Machine-learning estimates, not calculations

ML-estimated r2SCAN+rVV10 gives P-3m1 PdTe2(0001) on C2/c ZnSiO3(100) (remark: this method failed a lab check: work of separation) a work of interfacial separation of 0.53 J/m².